Compound	Space group	Functional	Bulk modulus [GPa]
ThMgZn3Cu	P6/mmm	ML-r²SCAN	90